Estimates, from a fitted model

Table. ML-estimated θ_D [K].
CeBiPd₃: 184
Sc2Co3Si5: 568
V₀.₈Ta₀.₂: 308
NbRh2P2: 377
SrPt₄Si₁₂: 300
CuP₂Ru: 374
orthorhombic HfCoSi (space group Pnma): 397
La₃Fe₅O₁₂: 460
GeBTe2H10 (space group P212121): 185
EuGe₁₂O₄: 263
RuGe₂: 444
Mg₀.₃Se₀.₇Os₃B₂: 347
SmGaSn: 277
Al₀.₁Ni₀.₉: 448
TiNb2Ta (space group Im-3m): 242
Ce2Tl5: 146
CaCo₁.₀₆₄Cu₀.₇₅Ni₀.₀₅₆As₂: 281
LaNiP: 317
Na₂ZnCr₂H₄O₁₀: 389
Co₇N₃: 451
Pb₀.₉Sn₀.₀₆Se₀.₉₄Te₀.₁: 172
La₃Al₁.₀₅Ni₁.₈₉Sn₅.₉₅: 259
WIrGe: 305
PrSiNi₂B₂: 466